Estimated by a model fitted to DFT

ML-estimated HSE06 gives the Mg_{Al}–Sc_{Al} complex in corundum (Al₂O₃) (remark: shallow levels aren't counted) a transition level above valence band (0/-1) of 0.89 eV.
estimated HSE06 predicts that P on Al's site next to a vacancy of N in wurtzite AlN in P63mc (remark: shallow levels aren't counted) has a transition level above valence band (+4/+3) of 0.22 eV.